# Values estimated by a neural network for real and hypothetical materials (not simulated directly)

Ta2Ga3Al4 in C2/m | ML-r²SCAN | ε$_2$^inter(0.75 eV): 24
cubic NSm3Tl in Pm-3m, No. 221 | ML-r²SCAN | ε$_2$^inter(0.75 eV): 2.0
Zr$_2$NiCu in P2$_1$/m, No. 11 | ML-r²SCAN | ε$_2$^inter(0.75 eV): 57
Zr$_8$Ga$_4$ON$_3$ in P$\bar{3}$m1, No. 164 | ML-r²SCAN | ε$_2$^inter(0.75 eV): 38
Zr2MgHf in Fm-3m | ML-r²SCAN | ε$_2$^inter(0.75 eV): 53
Rh$_{12}$AgBi$_3$ in P4/mmm, No. 123 | ML-r²SCAN | ε$_2$^inter(0.75 eV): 67
Sr3Pt2CuIn3 in P-62m | ML-r²SCAN | ε$_2$^inter(0.75 eV): 44
SrY$_3$Co in R3m, No. 160 | ML-r²SCAN | ε$_2$^inter(0.75 eV): 37